# A fitted model's guesses for real and hypothetical materials (not simulated directly)

ML-HSE06 hybrid DFT predicts that SnKSe3 (P-1) has an estimated energy gap of 1.80 eV. ML-r2SCAN+rVV10 with HSE06 band edges predicts that P63/mmc Ho(10-10) on F-43m CdSe(110) (remark: this method failed a lab check; 4f levels left out) has an Ec − EF at the interface of -0.32 eV. ML-r2SCAN meta-GGA gives PtPd2Tc2Fe8 (Pm) a bulk modulus of 189 GPa. ML-r2SCAN+rVV10 gives Al2O3-MgO-SiO2 glass (44.1 mol% MgO and 8.8 mol% SiO2, balance Al2O3) (remark: a learned potential made the glass) a formation energy relative to the pure elements of -3.13 eV atom⁻¹.